These calculated values have been blurred a little, so none is exact

Q: What does approximate HSE06 give for Sn on Ga's site next to Ti on Ga's site in beta-Ga2O3 [C2/m]?
A: The +2/+1 level relative to the VBM is 3.11 eV.

Task: estimate the approximate HSE06 result for a complex of magnesium substituting for aluminum and nitrogen substituting for oxygen in θ-Al2O3.
Answer: pair binding energy (Mg_Al(0) + N_O(+2) → Mg_Al–N_O(+2)) 1.37 eV

Q: What does approximate HSE06 give for S on O's site next to a vacancy of Zn in wurtzite ZnO (remark: S_O–v_Zn can rearrange into a lower defect)?
A: The transition level above valence band (0/-2) is 1.4 eV.

Q: What does approximate HSE06 give for the Mg-on-Hf substitution paired with a single N atom replacing O at nearest-neighbour distance in monoclinic HfO2?
A: The energy of the +2/+1 transition above the valence band top is 1.9 eV.

Q: What does approximate HSE06 give for a cadmium atom occupying a gallium site paired with zinc replacing a gallium atom in wurtzite GaN?
A: The binding energy for E_F pinned at the conduction band's bottom is -0.53 eV.

Q: What does approximate r2SCAN give for migration of interstitial Cr in InP [F-43m] (zinc-blende, charge +1, unpaired electrons: 5)?
A: The activation energy for migration (in all three dimensions) is 0.76 eV.

Q: What does approximate HSE06 give for a nearest-neighbor pair of a carbon atom at an interstitial site and a carbon atom at an interstitial site in diamond?
A: The pair binding energy (C_i(-1) + C_i(0) → C_i–C_i(-1)) is 6.36 eV.

Task: estimate the approximate HSE06 result for a complex of P substituting for C and an extra, interstitial F atom in 4H-SiC (remark: P_C–F_i(+2) is lower with its parts further apart).
Answer: binding energy (positive if they attract) (P_C(+1) + F_i(+1) → P_C–F_i(+2)) -0.66 eV

Task: estimate the approximate HSE06 result for the O_N-Zr_Al complex in wurtzite AlN.
Answer: E(+1/0) − E_VBM 4.26 eV

Q: What does approximate HSE06 give for As on Ga's site next to Ga on As's site in cubic GaAs?
A: The energy lowering upon pairing, As_Ga(0) + Ga_As(-2) → As_Ga–Ga_As(-2) is 1.82 eV.

Task: estimate the approximate HSE06 result for a single Fe atom replacing Ti in the first coordination shell of an empty O lattice site in tetragonal SrTiO3 (remark: sensitive to the host's soft mode; the perfect host can distort, which the reference lacks).
Answer: energy of the +3/+2 transition above the valence band top 0.66 eV

Task: estimate the approximate HSE06 result for Si at a site normally held by Zr paired with a single C atom replacing O at nearest-neighbour distance in monoclinic ZrO2.
Answer: binding energy of the -2 complex 0.79 eV

Task: estimate the approximate HSE06 result for Te on Si's site next to Zn on Si's site in Si-I.
Answer: transition level for +1/0 relative to the VBM -0.04 eV

Q: What does approximate HSE06 give for the nearest-neighbour pair of a single O atom replacing As and the O_As substitutional defect in B3 AlAs (remark: the host may rearrange around O_As–O_As(0))?
A: The binding energy (positive if they attract) (between neutral defects) is 1.79 eV.

Task: estimate the approximate HSE06 result for H in interstitial configuration, q = -1 in YF3 (orthorhombic).
Answer: migration barrier (in all three dimensions) 0.04 eV

Q: What does approximate HSE06 give for a single N atom replacing B paired with Si occupying one B site at nearest-neighbour distance in h-BN (remark: the host may rearrange around N_B–Si_B(0))?
A: The E(+1/0) − E_VBM is 2.73 eV.

Task: estimate the approximate HSE06 result for the P_Si substitutional defect paired with substitutional B on the Si site at nearest-neighbour distance in β-Si3N4 (remark: some electrons of B_Si–P_Si(-4) may be the host's own; B_Si–P_Si(-4) may not be converged).
Answer: -2/-4 thermodynamic level below the CBM 0.26 eV

Q: What does approximate HSE06 give for Ni_int with charge +1 in Si2N2O (orthorhombic, unpaired electrons: 1)?
A: The long-range migration barrier (along [0 0 1]) is 0.45 eV.

Q: What does approximate HSE06 give for a vacancy on the In site in bixbyite In2O3 (remark: v_In(+2) can rearrange into a lower defect; the host may rearrange around v_In(+2); the host may rearrange around v_In(+1))?
A: The +2/+1 thermodynamic level below the CBM is 1.97 eV.

Q: What does approximate HSE06 give for a nearest-neighbor pair of a N atom occupying an O site and a Hf_Si substitution in α-quartz SiO2 (remark: Hf_Si–N_O(+3) may not be converged)?
A: The +3/+2 level, VBM-referenced is 0.68 eV.

Q: What does approximate HSE06 give for a hafnium vacancy beside silicon at a hafnium site in Hf0.5Zr0.5O2 in hafnia's polar orthorhombic form, with Hf and Zr in alternate (001) planes (remark: the host may rearrange around Si_Hf–v_Hf(0); the host may rearrange around Si_Hf–v_Hf(-1))?
A: The 0/-1 transition level relative to the CBM (downward) is 3.57 eV.

Task: estimate the approximate HSE06 result for Ta migration by the interstitial mechanism in LaAlO3 [R-3c] (rhombohedral, charge +2, unpaired electrons: 1).
Answer: migration enthalpy (in all three dimensions) 1.3 eV

Q: What does approximate r2SCAN give for W in interstitial configuration, q = +2 in zircon, ZrSiO4 (unpaired electrons: 2) (remark: If the spin changes on the way, to 0 unpaired electrons, the barrier in r2SCAN could be as low as 0.99 eV; If the spin changes on the way, to 0 unpaired electrons, the barrier in HSE06 could be as low as 1.05 eV)?
A: The migration barrier (along [0 0 1]) is 1.09 eV.

Q: What does approximate HSE06 give for Al substituting for Si paired with substitutional Ti on the Hf sublattice in hafnon, HfSiO4?
A: The location of ε(-2/-3) above the valence band edge is 6.88 eV.